According to ML-r²SCAN+rVV10, P-3m1 SnSe2(0001) on Fm-3m Tl2PtCl6(110) (remark: this method failed a lab check) has an interfacial work of separation of 0.21 J/m^2.
At the ML-r²SCAN+U and HSE06 level, NiFr2F4 (space group I4/mmm) shows a high-frequency dielectric constant of 2.54.